Estimates, from a fitted model

Columns: ML-estimated energy gap [eV]; ML-estimated atomic volume [Å³]; ML-estimated thermal expansion coefficient [ppm/K]
Bi$_{1.13}$Sb$_{0.87}$Se$_{3}$ (Pnma) is 0.86, 27.6, 18
Ag2Cu0.8Pd0.2O2 is 1.03, 13.84, 7.7
FeO$_{0.87}$F$_{0.13}$ is 2.16, 10.60, 13
NaAlS$_{3}$ is 3.07, 22.7, 20
Hg0.96Cd0.04Ga4Sb4Te is 0.50, 29.4, 7.1
MnCdSb$_{2}$ (Pna2$_{1}$) is 0.44, 26.9, 12
ZnBi$_{4}$O$_{7}$ is 2.62, 15.61, 12
BaBrCl is 6.85, 31.3, 29
Cs$_{4}$Sn(PSe$_{3}$)$_{4}$ is 1.98, 32.6, 28
Cd$_{0.95}$Cu$_{0.05}$HoBrO$_{2}$ is 3.46, 17.71, 11
BaCu$_{2}$(BO$_{3}$)$_{2}$ (I$\bar{4}$2m) is 2.27, 12.86, 10
RbYZn2Br2O3 (R32) is 5.30, 23.1, 18
Hg$_{3}$Sb$_{2}$(SCl$_{4}$)$_{2}$ (C2/m) is 3.35, 27.0, 31
Li$_{0.23}$Ni$_{0.77}$O is 2.37, 8.85, 13
Cs$_{2}$Pt$_{0.2}$Pd$_{0.8}$I$_{6}$ is 1.08, 40.6, 43
Al$_{0.39}$Ga$_{0.61}$P is 2.36, 20.4, 4.5
Ag2Au4Te3 is 0.53, 22.9, 17
NaZnSn$_{2}$As$_{3}$ is 0.71, 24.8, 18
ScCr(InO$_{3}$)$_{2}$ is 2.61, 11.24, 9
CsInWO6 is 3.47, 17.06, 12
Ge$_{0.6}$Te$_{0.2}$Pb$_{0.4}$Se$_{0.8}$ is 0.69, 26.6, 14
CdSe$_{0.16}$S$_{0.84}$ (F$\bar{4}$3m) is 2.21, 25.3, 3.9
Mn(BiO$_{3}$)$_{2}$ is 1.26, 12.61, 8
BaPr$_{3}$ZnIn$_{3}$S$_{11}$ is 2.43, 23.6, 12
Mg$_{4}$As$_{2}$I$_{3}$ is 2.44, 27.9, 21
K$_{2}$SrNb$_{2}$O$_{7}$ is 3.40, 14.48, 13
Mg$_{0.7}$Ca$_{0.3}$Al$_{2}$S$_{4}$ is 4.09, 20.0, 11
BaSr2CdWO7 is 3.59, 14.69, 11
MgRuCl$_{6}$ is 1.72, 23.7, 25
Sr$_{6}$La$_{2}$Ni$_{3}$S$_{3}$O$_{21}$ is 4.22, 13.06, 13
Zn$_{5}$CdP$_{3}$ClO$_{13}$ is 5.01, 12.62, 9
TcFS$_{4}$ is 1.37, 19.85, 19